Neural-network predictions (not first-principles results)

With ML-r²SCAN, we obtain for orthorhombic intermetallic Hf6In3MoRu5 (Immm) a CIE L* of 76.7.

With ML-r²SCAN, we obtain for Mg5Zr10PdRh6Au2 (Cmmm) a CIE L* of 77.7.

Calculations on Sn5Ge4 (P-31m) with ML-r²SCAN yield a CIE L* of 77.8.

Calculations on hexagonal intermetallic VNiIr (P63/mmc) with ML-r²SCAN yield a CIE L* of 83.9.

Calculations on tetragonal magnesium yttrium silicide Mg2YSi3 (P4/mmm) with ML-r²SCAN yield a CIE L* of 82.1.

With ML-r²SCAN, we obtain for Zr3TiGeBi2P (P3m1) a CIE L* of 75.0.

With ML-r²SCAN, we obtain for tetragonal intermetallic HfYPdAg (I-4m2) a CIE L* of 73.8.

Calculations on monoclinic ordered Mg2.5Zn2.5Si (C2/m) with ML-r²SCAN yield a CIE L* of 85.2.